- V2C/CdZnTe2(110) metal-semiconductor junction: ML-r2SCAN with HSE06 band edges (remark: this method failed a lab check) barrier height ΦBn 0.35 eV
- Ru7CrSi8 (space group #146): ML-r2SCAN, from the Fermi surface mean free-carrier plasma frequency ωpl 1.57 eV
- MnHg2TeO6 (space group #15): ML-r2SCAN+U effective hole mass 4.9 m_e
- Sr2SiO4 (strontium orthosilicate) (space group #14), (10-1) surface: ML-r2SCAN ionization energy 5.28 eV
- face-centered cubic platinum, tantalum dissolved at low concentration: ML-r2SCAN dissolution energy from the elemental solute -3.84 eV
- Lu5GaS9 (space group P-1), Mg on Lu's site, in the growth that favours it most: ML-r2SCAN with HSE06 band edges (remark: further charges may be stable) defect formation energy at mid-gap 0.36 eV
- Cu2GeSiS4 (space group Pmn21), Ge on Si's site: ML-r2SCAN with HSE06 band edges (remark: further charges may be stable) acceptor ionization energy (0/−) 1.34 eV
- amorphous Sn0.55Si0.21Te0.24: ML-r2SCAN with HSE06's shift (remark: a learned potential made the glass; this method failed a lab check) estimated Tauc bandgap Eg 0.27 eV
- bilayer VNi2Te3: ML-r2SCAN+rVV10 (remark: this method failed a lab check) reversible work of separation per unit interface area 0.357 J m⁻²
- SrGa3Al9O19 (space group P63/mmc): ML-r2SCAN+U bulk modulus B0 206 GPa
- Ga2Mg2O5 (space group #164), (10-12) surface: ML-r2SCAN specific surface energy 1.20 J m⁻²
- Cu12Ga5Al5 (space group #15): ML-r2SCAN, from the Fermi surface mean free-carrier plasma frequency ωpl 4.80 eV